A fitted model's guesses.

Compound, Theory, Remark, Band offset CBM(Zn0.8125Mg0.1875S0.25Te0.75) − CBM(Al0.5625Ga0.4375As0.4375Sb0.5625) [eV]
"Al0.5625Ga0.4375As0.4375Sb0.5625/Zn0.8125Mg0.1875S0.25Te0.75 heterojunction, coherently strained to (001)-oriented InP", ML-HSE06 + SOC, this method failed a lab check, -0.12